Estimates, from a fitted model

compound | ML-estimated lattice constant a [ångströms]
CeV2Ga3 (P6/mmm): 5.830
YbPAu (P63/mmc): 4.120
Ce2Ti2Pb (P4/mbm): 7.60
Gd2MgP2 (P4/mbm): 7.49
K2PdI6 (P4/mnc): 8.68
Cd3CBr3O6 (P63/m): 8.22
VSn7Rh3 (R-3c): 8.08
HoZnAsO (P4/nmm): 3.937